These calculated values have been blurred a little, so none is exact

silicon (Si), nitrogen–vacancy defect pair (NSi–VSi) by approximate HSE06 -> complex binding energy (N_Si^1+ + V_Si^0 → (N_Si-V_Si)^1+, > 0 is attractive) 2.54 eV
monoclinic hafnium oxide, lutetium–titanium defect pair (LuHf–TiHf) by approximate HSE06 -> complex binding energy (Lu_Hf^1- + Ti_Hf^2- → (Lu_Hf-Ti_Hf)^3-, > 0 is attractive) -0.17 eV
beta-Si3N4 (space group P63/m), B on Si's site next to Si on N's site by approximate HSE06 (remark: B_Si–Si_N can rearrange into a lower defect) -> complex binding energy (B_Si^0 + Si_N^1+ → (B_Si-Si_N)^1+, > 0 is attractive) 2.9 eV
alpha-quartz SiO2 (space group P3221), Ga on Si's site next to Mg on Si's site by approximate HSE06 -> complex binding energy (Ga_Si^1- + Mg_Si^1- → (Ga_Si-Mg_Si)^2-, > 0 is attractive) 0.11 eV
bixbyite indium oxide (space group Ia-3), gallium–tin defect pair (GaIn–SnIn) by approximate HSE06 -> complex binding energy (neutral defects, > 0 is attractive) -0.18 eV
HfZrO4 (space group Pc), W on Hf's site next to Y on Zr's site, an ordered alloy by approximate HSE06 (remark: some electrons of W_Hf–Y_Zr(-7) may be the host's own; W_Hf–Y_Zr(-7) may not be converged; some electrons of W_Hf(-6) may be the host's own; W_Hf(-6) may not be converged; the host may rearrange around W_Hf(-6)) -> complex binding energy (Fermi energy at the conduction band edge, > 0 is attractive) -0.5 eV
alpha-Al2O3 (space group R-3c), C on O's site next to Ga on Al's site by approximate HSE06 (remark: C_O–Ga_Al(+4) may not be converged; C_O(+4) may not be converged) -> complex binding energy (C_O^4+ + Ga_Al^0 → (C_O-Ga_Al)^4+, > 0 is attractive) 0.19 eV
m-zirconia, magnesium–nitrogen defect pair (MgZr–NO) by approximate HSE06 -> complex binding energy (Mg_Zr^2- + N_O^4+ → (Mg_Zr-N_O)^2+, > 0 is attractive) 2.95 eV
gallium nitride (GaN), arsenic–magnesium defect pair (AsN–MgGa) by approximate HSE06 (remark: As_N–Mg_Ga can rearrange into a lower defect) -> complex binding energy (Fermi energy at mid-gap, > 0 is attractive) 0.09 eV
β-Ga2O3 (space group C2/m), Be on Ga's site next to Mg on Ga's site by approximate HSE06 -> complex binding energy (neutral defects, > 0 is attractive) 1.08 eV
hexagonal boron nitride, oxygen–oxygen defect pair (ON–ON) by approximate HSE06 -> complex binding energy (Fermi energy at the valence band edge, > 0 is attractive) -1.45 eV
wurtzite ZnO (space group P63mc), Cu on Zn's site next to N on O's site by approximate HSE06 -> complex binding energy (Fermi energy at mid-gap, > 0 is attractive) 0.27 eV